Predictions of a model fitted to DFT for real and hypothetical materials (not simulated directly):

ML-r2SCAN with HSE06 band edges gives N at the Se position (N_{Se}) in Pt2 Se3 Tl1 (P-3m1, #164) (remark: further charges may be stable) a charge-state transition level (-/0) referenced to the VBM of 0.62 eV. ML-r2SCAN with hybrid band edges predicts that amorphous TiO2 on InAs (remark: a learned potential made the glass; this method failed a lab check) has a conduction band discontinuity (TiO2 relative to InAs) of 1.92 eV. ML-r2SCAN with HSE06 band edges predicts that C at the O position (C_{O}) in In1 O4 V1 (Cmcm, #63) (remark: further charges may be stable) has a charge-state transition level (0/+) referenced to the VBM of 2.97 eV. ML-HSE06 predicts that the (111) surface of C8H4N4S2Pb (C2221) (from the bulk band edges) has an E_vac − E_VBM of 6.68 eV. ML-r2SCAN+rVV10 with HSE06 band edges gives Li at the Hg position (Li_{Hg}) in Hg1 S1 (F-43m, #216) (remark: further charges may be stable) a charge-state transition level (-/0) referenced to the VBM of 0.04 eV. ML-r2SCAN+rVV10 gives Cl8 Hg1 Rb3 Tl3 (R-3m, #166) an electron band mass of 0.83 mₑ. ML-DD-RSH-CAM gives O on Zn's site in ZnCu3O4 (P-43m) (remark: further charges may be stable) a charge-state transition level (-/0) referenced to the VBM of 2.34 eV. ML-HSE06 + SOC predicts that In0.75Al0.25P/GaAs on Al0.5625Ga0.4375P(110) (remark: this method failed a lab check) has a band offset CBM(GaAs) − CBM(In0.75Al0.25P) of 0.27 eV.